Rough figures, taken from calculations and perturbed at random

[approximate HSE] wurtzite ZnO (P63mc), Cu on Zn's site next to F on O's site: binding energy for Fermi level at the valence band maximum (positive = bound) = 0.28 eV
[approximate HSE] ordered Hf0.5Zr0.5O2 (Pc), La_Zr-Si_Hf associate, chemically ordered alloy (remark: some electrons of Si_Hf(-2) may be the host's own): binding energy for Fermi level at the conduction band minimum (positive = bound) = -0.59 eV